Neural-network predictions for possibly hypothetical materials

* WNbAlMgN$_{4}$ in #156: ML-DD-RSH-CAM with spin-orbit coupling estimated band gap 0.82 eV
* Co$_{3}$Mg deposited on amorphous ZrO$_{2}$: ML-r2SCAN (remark: a learned potential made the glass) unrelaxed work of separation 2.16 J/m²
* Pt in #223, Cu at infinite dilution: ML-r2SCAN heat of solution from its element -0.44 eV
* InNbO3 in Fd-3m: ML-r2SCAN shear modulus 73 GPa
* GaRbGeO$_{4}$ in #33: ML-r2SCAN shear modulus 23.8 GPa
* monolayer PdSe2 on Zn(0001): ML-r²SCAN+rVV10 unrelaxed work of separation 0.54 J/m²
* Al7Ga7Pt10 in Pmma: ML-r2SCAN phonon-limited resistivity at 300 K 19.4 μΩ cm
* Ag(001)/CaWO$_{4}$(001) (scheelite type): ML-r²SCAN+rVV10 with HSE06 band edges electron barrier 0.98 eV
* PuAgNaS$_{3}$ in #11, copper replacing sodium ($\mathrm{Cu_{Na}}$): an ML model of the study of a defect (r²SCAN, against HSE06's band edges) (remark: further charges may be stable) defect's formation energy in mid-gap, under the growth that favours it 0.54 eV
* cubic SrTe(100)/cubic ZnSe(110) heterostructure: ML-r²SCAN+rVV10 with HSE06 band edges valence offset (film less substrate) 0.72 eV
* Sn$_{2}$MnTe$_{3}$ in #62: ML-HSE06 estimated band gap 0.85 eV
* AgKF$_{2}$(101) surface in #123: ML-r2SCAN ionization energy 4.75 eV
* PtTe/monolayer SnSe contact: ML-r²SCAN+rVV10 with HSE06 band edges (remark: this method failed a lab check) electron barrier 1.23 eV
* In0.6875Al0.0625Ga0.25As/GaAs0.125P0.875 on GaP(001): ML-HSE06 with spin–orbit coupling (remark: this method failed a lab check) electron barrier from the first layer into the second 0.71 eV
* Sc$_{2}$YLi$_{3}$Te$_{6}$ in #12: ML-r²SCAN+rVV10 mean electron mass 0.54 m_e
* amorphous B67Si19Cu14 oxide: ML-r²SCAN with HSE06's shift (remark: a learned potential made the glass; this method failed a lab check) estimated Tauc gap 5.43 eV
* La$_{15.1}$Al$_{8.6}$Ta$_{7.9}$Si$_{4.3}$O$_{64}$ glass: an ML model of a learned potential density 5.71 g/cm³
* K$_{x}$Ag$_{1-x}$TaO$_{3}$ (x = 0.5)/SrHfO$_{3}$ heterojunction on SrTiO$_{3}$(001): an ML model of a dielectric-dependent hybrid with spin–orbit coupling (remark: this method failed a lab check) hole barrier from the first layer into the second 0.62 eV
* amorphous LaO$_{1.71}$Ba$_{0.19}$/GaN heterojunction: ML-r²SCAN with hybrid band edges (remark: a learned potential made the glass; this method failed a lab check) electron barrier 1.58 eV
* CsLa3CCl6 in C2/m: ML-r²SCAN+rVV10 mean electron mass 1.82 m_e
* Al(Pd) alloy at 900 K: ML-r2SCAN free energy of segregation to grain boundaries -0.36 eV
* Ta$_{2}$C in #64, neutral vacancy on the carbon sublattice ($\mathrm{V_{C}}$), C-rich conditions: ML-r2SCAN defect formation energy 2.94 eV
* Hf$_{5}$Sn$_{3}$/Si(111) stack: ML-r2SCAN interface energy 0.28 J/m²
* Mg2Sn in Pnma: ML-r2SCAN energy of formation -0.16 eV/atom
* NbNiRuPt in Pmmm: ML-r2SCAN plasma frequency 4.20 eV
* Li$_{5}$N in #12: ML-r2SCAN phonon-limited resistivity at 300 K 14.2 μΩ cm
* Al$_{6}$NaCsO$_{4}$N$_{4}$ in #21: ML-r²SCAN+rVV10 energy of formation -2.18 eV/atom
* largely disordered W$_{3}$Ti deposited on amorphous Al$_{2}$O$_{3}$: ML-r2SCAN (remark: a learned potential made the glass) unrelaxed work of separation 3.27 J/m²
* Zn$_{26.7}$In$_{9.2}$Hf$_{4.4}$Sn$_{3.5}$O$_{56.2}$ glass: ML-r2SCAN (remark: a learned potential made the glass) static dielectric constant 15.1
* Sr2CaB2N4 in R-3m: ML-r2SCAN energy of formation -1.32 eV/atom
* Ca3Ni2 in R-3: ML-r2SCAN shear modulus 17.3 GPa
* VTi$_{2}$O$_{5}$ in #9: ML-r²SCAN+U hole mass 7.2 m_e